Estimates from a network trained on simulations for materials that may not exist:

1. CaCuNiSi2 [I-4m2]: ML-r²SCAN plasma frequency 5.58 eV
2. CoGa2Mg2Rh2Se [F-43m]: ML-r²SCAN plasma frequency 3.56 eV
3. Al8Pd2Sr [Imm2]: ML-r²SCAN plasma frequency 4.31 eV
4. Pt2Sc4Y5 [P2/m]: ML-r²SCAN plasma frequency 1.88 eV
5. YTc2Si [Cmcm]: ML-r²SCAN plasma frequency 3.40 eV
6. Au3Hf3Ni2 [P-62m]: ML-r²SCAN plasma frequency 3.55 eV
7. Al24BeGa2Yb [P2]: ML-r²SCAN plasma frequency 5.53 eV
8. Sc2Pd3Ni3 [R32]: ML-r²SCAN plasma frequency 2.99 eV
9. CuBiAsAu6 [P-31c]: ML-r²SCAN plasma frequency 4.93 eV
10. Cr5CsSe8 [C2/m]: ML-r2SCAN+rVV10 plasma frequency 0.57 eV
11. Al4Pt4Zn [I4/mmm]: ML-r²SCAN plasma frequency 6.04 eV
12. HfZrSi8Ni2Ir10 [Cmcm]: ML-r²SCAN plasma frequency 2.82 eV
13. AgC2CuPd4 [Fmm2]: ML-r²SCAN plasma frequency 4.05 eV
14. Pd6SiSn2 [P-62m]: ML-r²SCAN plasma frequency 4.68 eV
15. AuIn2Rh2 [P4/mbm]: ML-r²SCAN plasma frequency 4.54 eV
16. Ga4IrNiSc2 [Amm2]: ML-r²SCAN plasma frequency 4.24 eV
17. FeGa2PdRh4 [P1]: ML-r²SCAN plasma frequency 3.15 eV
18. As2Rh3 [P-4m2]: ML-r²SCAN plasma frequency 3.69 eV
19. Rh3Ir2Pt3 [Immm]: ML-r²SCAN plasma frequency 7.18 eV
20. ZrAuSn2 [P4/nmm]: ML-r²SCAN plasma frequency 4.31 eV
21. BaY3Zn [Cmcm]: ML-r²SCAN plasma frequency 1.83 eV
22. Al4Cu9Ge3Mg2 [I-4m2]: ML-r²SCAN plasma frequency 4.72 eV
23. BaCo10Cu4Mo2Pt [P-6m2]: ML-r²SCAN plasma frequency 2.87 eV
24. EuNi12Pd3Pt5 [Fddd]: ML-r²SCAN plasma frequency 3.69 eV
25. Ir15Nb2Ta3 [P4/mmm]: ML-r²SCAN plasma frequency 4.83 eV
26. CrPdS2Se15Ti4 [P4mm]: ML-r2SCAN+rVV10 plasma frequency 2.33 eV
27. CoPd [P4/mmm]: ML-r²SCAN plasma frequency 6.97 eV
28. YTa4C5 [I4/m]: ML-r²SCAN plasma frequency 5.57 eV
29. IrO5V2 [Pmn21]: ML-r2SCAN+U plasma frequency 0.87 eV
30. LaMgNi2Si4 [Amm2]: ML-r²SCAN plasma frequency 4.60 eV
31. Al10Fe7Ti8Y2 [P21/m]: ML-r²SCAN Drude plasma frequency calculated with r2SCAN 1.60 eV
32. CuMgPt [P63/mmc]: ML-r²SCAN plasma frequency 6.46 eV